Machine-learning estimates, not calculations

Within surrogate HSE06, the As_Ga-C_O complex in monoclinic Ga2O3 is found to have a binding energy of the complex formed via As_Ga(+1) + C_O(0) → As_Ga–C_O(+1) of 1.56 eV.